Rough figures, taken from calculations and perturbed at random

| compound | symmetry | system | theory | remark | result |
|---|---|---|---|---|---|
| Hf0.5Zr0.5O2 in hafnia's polar orthorhombic form, with Hf and Zr in alternate (001) planes | - | Y atom occupying a Zr site beside Ti in place of one Hf atom | approximate HSE06 | - | binding energy of the pair in charge state 0 0.21 eV |
| BN | - | interstitial Cu atoms carrying total charge +1, zinc-blende | approximate r2SCAN | - | migration barrier (in all three dimensions) 0.5 eV |
| 4H-SiC | - | boron on the carbon site next to nitrogen in place of one carbon atom | approximate HSE06 | - | binding energy (positive if they attract) (B_C(-1) + N_C(+1) → B_C–N_C(0)) 0.5 eV |
| β-Ga2O3 | - | C on O's site next to Li on Ga's site | approximate HSE06 | C_O–Li_Ga(-2) has rearranged away from the named sites | energy released by the reaction C_O(0) + Li_Ga(-2) → C_O–Li_Ga(-2) -0.4 eV |
| diamond | - | O on C's site next to P on C's site | approximate HSE06 | - | energy of the 0/-1 transition above the valence band top 2.25 eV |
| zinc-blende GaP | F-43m | N_P-N_P complex | approximate HSE06 | - | transition level for 0/-1 relative to the VBM 2.35 eV |
| rutile SnO2 | - | Nb_Sn-Sb_Sn pair | approximate HSE06 | - | binding energy (positive if they attract) (Fermi level at mid-gap) -0.26 eV |
| baddeleyite (ZrO2) | - | Hf_Zr substitution next to N substituting for O | approximate HSE06 | - | energy released by the reaction Hf_Zr(0) + N_O(+2) → Hf_Zr–N_O(+2) 0.05 eV |